Estimates, from a fitted model

# ML-estimated forbidden gap [eV]
BaCuGa₅Se₁₀ = 2.08
Cd₁₁.₉₄Mn₀.₀₆Ge₁₇B₈O₅₈ = 4.23
Ga₂Se₁₁SnSr₆ = 2.16
Al₄Cs₄Si₁₉ = 1.23
AsKS₂ = 2.23
Yb4O5 = 2.38
S₇Se₃Tl₄W = 1.49
Mg₀.₉₉₈Fe₀.₀₀₂O₂ = 5.40